Estimates, from a fitted model

For each compound: ML-estimated a lattice parameter [Angstrom]; ML-estimated bulk modulus [GPa]; ML-estimated α_L [10⁻⁶/K]; ML-estimated Young's modulus [GPa]
cubic Ti0.208Nb0.052Hf0.37Zr0.37NiSn (F-43m): 6.32 130 9.9 174
trigonal NaLaMo2H2O9 (P3_121): 9.10 48 16.4 60
P63/mmc Nd2TaSe: 4.213 74 10.7 83
rhombohedral LuCuAsO (R-3m): 3.656 110 13.9 110
tetragonal MgH1.95F0.05 (P4_2/mnm): 4.523 55 11.9 84
Im-3 KCu3Cr4O12: 7.30 200 10.2 242
hexagonal SrMnPb (P6/mmm): 4.810 38 16.7 56
tetragonal TmPt2Ge2 (P4/nmm): 4.266 150 12.0 78
cubic Fe0.3Mg0.7S (Fm-3m): 6.055 72 14.2 104
cubic TbAl3 (Pm-3m): 4.507 76 15.2 129
cubic Cd0.2Mg0.8O (Fm-3m): 4.260 150 11.6 240
tetragonal Na2ScSi4O10F (I4/m): 10.39 73 10.6 98
trigonal Mn2Nb2Co2O9 (P3c1): 5.389 150 8.8 147
hexagonal CsFeO2 (P6_322): 5.122 59 14.0 63
cubic CoRhMnPb (F-43m): 6.271 140 12.8 128
cubic K0.9Na0.1F (Fm-3m): 6.36 33 33.8 42.0
cubic ZrNi2Si (Fm-3m): 6.44 170 11.0 187
cubic K2LiScI6 (Fm-3m): 11.29 14 35.2 19.3
tetragonal LaFeSn3 (I4mm): 4.835 73 15.9 88
F-43m CuCoHg2: 4.574 100 18.4 80
I-4 Ag1.99Li0.01Cd0.8Fe0.2GeS4: 6.088 60 5.6 47.8
hexagonal Li0.1Zn0.78Ge1.22Ga0.9N3 (P6_3mc): 3.800 170 4.9 245
tetragonal Ho2RhN2 (I4/mmm): 3.831 150 9.9 201
cubic Tm3Ni6Ga2 (Im-3m): 8.19 120 13.1 151
P-4 Fe2Te2Cl2O5: 6.93 38 14.0 53
tetragonal La2MgZr3O10 (I4/mmm): 6.52 160 9.5 212
tetragonal MnHCl (P4/nmm): 3.763 28 18.8 42.7
cubic Hf0.3Ti0.7C0.98 (Fm-3m): 4.339 240 7.9 442
hexagonal ZrAlPt (P6_3/mmc): 5.864 170 9.5 162
tetragonal Nd2CoGeSe5 (I4/mcm): 9.15 66 13.7 82
cubic PbNi3N (Pm-3m): 4.065 150 13.0 131
cubic Ag0.94Cu0.06 (Fm-3m): 5.777 110 18.8 89